{"compound": "a-HfO2/crystalline MoPd interface", "method": "ML-r2SCAN", "remark": "a learned potential made the glass; this method failed a lab check", "eWF [eV]": 4.4}
{"compound": "a-HfSiO4/Ti3Zr interface", "method": "ML-r2SCAN", "remark": "a learned potential made the glass; this method failed a lab check", "eWF [eV]": 3.9}
{"compound": "a-SiO2/TlW interface", "method": "ML-r2SCAN", "remark": "a learned potential made the glass; this method failed a lab check", "eWF [eV]": 3.8}
{"compound": "largely disordered Zr3Cu on amorphous ZrO2", "method": "ML-r2SCAN", "remark": "a learned potential made the glass; this method failed a lab check", "eWF [eV]": 3.6}
{"compound": "Hf3Bi on amorphous Al2O3 with 4.5 O/nm² between them", "method": "ML-r2SCAN", "remark": "a learned potential made the glass; this method failed a lab check", "eWF [eV]": 3.7}
{"compound": "In3Ta on amorphous Al2O3", "method": "ML-r2SCAN", "remark": "a learned potential made the glass; this method failed a lab check", "eWF [eV]": 4.1}
{"compound": "a-Al2O3/CaTa interface", "method": "ML-r2SCAN", "remark": "a learned potential made the glass; this method failed a lab check", "eWF [eV]": 3.3}
{"compound": "Y on amorphous Al2O3", "method": "ML-r2SCAN", "remark": "a learned potential made the glass; this method failed a lab check", "eWF [eV]": 3.4}
{"compound": "a-HfO2/Pt3Hf interface, interfacial oxygen 2 nm⁻²", "method": "ML-r2SCAN", "remark": "a learned potential made the glass; this method failed a lab check", "eWF [eV]": 4.8}
{"compound": "Pt3Mo on amorphous ZrO2", "method": "ML-r2SCAN", "remark": "a learned potential made the glass; this method failed a lab check", "eWF [eV]": 4.8}
{"compound": "a-Al2O3/largely disordered HfPt interface", "method": "ML-r2SCAN", "remark": "a learned potential made the glass; this method failed a lab check", "eWF [eV]": 3.8}
{"compound": "a-SiO2/Y3Ga interface", "method": "ML-r2SCAN", "remark": "a learned potential made the glass; this method failed a lab check", "eWF [eV]": 3.2}
{"compound": "crystalline Ta3ZrC4 on amorphous ZrO2", "method": "ML-r2SCAN", "remark": "a learned potential made the glass; this method failed a lab check", "eWF [eV]": 3.9}
{"compound": "Al3Mg on amorphous ZrO2 with 4.5 O/nm² between them", "method": "ML-r2SCAN", "remark": "a learned potential made the glass; this method failed a lab check", "eWF [eV]": 3.5}
{"compound": "a-Al2O3/crystalline Pt3ScN4 interface", "method": "ML-r2SCAN", "remark": "a learned potential made the glass; this method failed a lab check", "eWF [eV]": 4.5}
{"compound": "a-Al2O3/ScCu interface, interfacial oxygen 7 nm⁻²", "method": "ML-r2SCAN", "remark": "a learned potential made the glass; this method failed a lab check", "eWF [eV]": 3.5}